Estimates, from a fitted model

Columns: ML-estimated band gap [eV]; ML-estimated θ_D [K]; ML-estimated highest optical phonon frequency [cm-1]; ML-estimated melting point [K]; ML-estimated coefficient of thermal conductivity [W/(m K)]
Ag6BrSbSe5: 1.1 150 220 860 0.20
rhombohedral Zn0.1Hg0.9Te (R3m, rhombohedral): 0.14 140 170 920 0.9
Ba3.68Dy0.32Bi3: 0.25 140 130 1500 0.55
Ba2P4SiSn: 1.6 270 480 1500 2.4
F4I2Li2Zr: 3.6 220 550 930 1.8
orthorhombic Co1.98Ho0.02NI (Pna2_1, orthorhombic): 1.8 210 760 1100 4.6
Cu2Mo0.05Se2.95O8: 2.8 280 870 810 2.4
H4HgK2O2S2: 2.9 200 2400 620 0.9
CsTi2F7: 5.3 330 590 1100 1.6
hexagonal Mo0.01W0.99Se2 (P6_3/mmc, hexagonal): 1.5 230 320 1700 30
Ga2K10Se10Sn: 2.4 170 270 1000 0.69
CrO6Sb2: 2.0 520 790 1700 9
SnIBr (tin(II) bromide iodide): 2.9 120 170 540 0.65
Ag2GeSe4Zn: 1.6 200 270 1100 0.59
Al2La2O7Sr: 5.1 550 740 2100 3.9
AgBaBiS3: 1.4 210 280 1200 0.46
Nd0.7CsTm0.3ZnTe3: 1.7 150 190 1400 0.68
K6Ta1.79Nb2.21S22: 1.9 210 510 940 1.0
KY0.99La0.01S2: 4.0 330 280 1900 3.9
Rb3CoS3 (P21/c): 1.8 180 400 980 0.8
tetragonal AgGa3P2Se2 (P-4m2, tetragonal): 1.7 290 380 1300 1.9
In0.21Ga0.79As: 1.1 310 270 1300 10
Sb2Se2.56S0.44: 1.2 180 260 820 0.9
NNbSe2Sr: 1.1 250 640 1500 1.5
Ge3O10SrY2: 5.1 430 880 1700 2.3
AsS4SnTl: 1.9 170 390 730 0.75
C7H2Cl2O6: 3.2 240 3100 420 2.7
Co4Na3O7: 1.6 560 600 1600 10
Ag6Mo2S4Se3: 1.5 160 420 990 0.55
cubic CdRh2S4 (Fd-3m, cubic): 1.3 280 380 1500 5.8
In16.35Sb9.65N38: 1.6 390 840 1200 12
K0.95Na0.05Ca2Nb3O10: 3.5 460 900 1700 1.9